Formula; Functional; Remark; Electron barrier [eV]
amorphous Zr₀.₉Dy₀.₁O₁.₉₅/Ga₂AsP stack; ML-r²SCAN with hybrid band edges; "a learned potential made the glass; this method failed a lab check; 4f levels left out"; 1.1
amorphous Nd0.7Ta0.3O1.8 on 4H-SiC; ML-r²SCAN with hybrid band edges; "a learned potential made the glass; this method failed a lab check; 4f levels left out"; 0.2
amorphous Y0.6Si0.4O1.7 on GaP; ML-r²SCAN with hybrid band edges; "a learned potential made the glass; this method failed a lab check"; 2.0
amorphous Dy0.8Hf0.2O1.6 on Ga2AsSb; ML-r²SCAN with hybrid band edges; "a learned potential made the glass; this method failed a lab check; 4f levels left out"; 2.3
amorphous Ge₀.₈Si₀.₂O₁.₂₂N₀.₅₂/GaN stack; ML-r²SCAN with hybrid band edges; "a learned potential made the glass; this method failed a lab check"; 1.1
amorphous Ta₀.₈Ti₀.₂O₂.₄/Ga₂AsSb stack; ML-r²SCAN with hybrid band edges; "a learned potential made the glass; this method failed a lab check"; 1.4
amorphous Hf₀.₈Lu₀.₂O₁.₉/4H-SiC stack; ML-r²SCAN with hybrid band edges; "a learned potential made the glass; this method failed a lab check"; 0.8
amorphous Nb₀.₆Si₀.₄O₂.₃/Si stack; ML-r²SCAN with hybrid band edges; "a learned potential made the glass; this method failed a lab check"; 0.5
amorphous Sm₂O₃/GaN stack; ML-r²SCAN with hybrid band edges; "a learned potential made the glass; this method failed a lab check; 4f levels left out"; 1.2
amorphous YErO₃/GaN stack; ML-r²SCAN with hybrid band edges; "a learned potential made the glass; this method failed a lab check; 4f levels left out"; 1.3
amorphous La₀.₈Nb₀.₂O₁.₇/1L-MoS₂ stack; ML-r²SCAN with hybrid band edges; "a learned potential made the glass; this method failed a lab check"; 3.4
amorphous Ta₀.₈La₀.₂O₁.₉₇N₀.₂₂/GaN stack; ML-r²SCAN with hybrid band edges; "a learned potential made the glass; this method failed a lab check"; 1.2
amorphous Al₀.₇Mg₀.₃O₀.₈₂N₀.₃₅/GaAs stack; ML-r²SCAN with hybrid band edges; "a learned potential made the glass; this method failed a lab check"; 1.6
amorphous Hf₀.₃Ti₀.₇S₂/4H-SiC stack; ML-r²SCAN with hybrid band edges; "a learned potential made the glass; this method failed a lab check"; 0.0
amorphous B0.9Si0.1O1.13N0.28 on InGaP2; ML-r²SCAN with hybrid band edges; "a learned potential made the glass; this method failed a lab check"; 4.1
amorphous Ti₀.₉Mg₀.₁O₁.₉/1L-MoSe₂ stack; ML-r²SCAN with hybrid band edges; "a learned potential made the glass; this method failed a lab check"; 0.2
amorphous ZrMgO₃/1L-MoTe₂ stack; ML-r²SCAN with hybrid band edges; "a learned potential made the glass; this method failed a lab check"; 2.3
amorphous B₀.₆Si₀.₄O₁.₇/1L-MoSe₂ stack; ML-r²SCAN with hybrid band edges; "a learned potential made the glass; this method failed a lab check"; 3.1
amorphous Al₀.₇Si₀.₃O₀.₃₇N₀.₈₆/1L-WSe₂ stack; ML-r²SCAN with hybrid band edges; "a learned potential made the glass; this method failed a lab check"; 1.1
amorphous In₀.₈Mg₀.₂O₁.₄/GaN stack; ML-r²SCAN with hybrid band edges; "a learned potential made the glass; this method failed a lab check"; -1.4
amorphous Mg₂Y₂O₅/In₂AsP stack; ML-r²SCAN with hybrid band edges; "a learned potential made the glass; this method failed a lab check"; 2.7
amorphous Ti₀.₇P₀.₃Se₂.₁₅/4H-SiC stack; ML-r²SCAN with hybrid band edges; "a learned potential made the glass; this method failed a lab check"; 0.4
amorphous LaN₀.₁₄O₁.₂₉/4H-SiC stack; ML-r²SCAN with hybrid band edges; "a learned potential made the glass; this method failed a lab check"; -0.1
amorphous In₀.₈Si₀.₂O₁.₁₆N₀.₂₉/4H-SiC stack; ML-r²SCAN with hybrid band edges; "a learned potential made the glass; this method failed a lab check"; -1.8